Neural-network predictions for known or invented materials (not first-principles results)

- monoclinic Ca2MgUO6 [#14]: ML-r²SCAN C66 60.1 GPa
- Sr3Zn11In22Co3 [C2/m]: ML-r²SCAN imaginary dielectric function ε2 (interband only) at 1.25 eV 55.0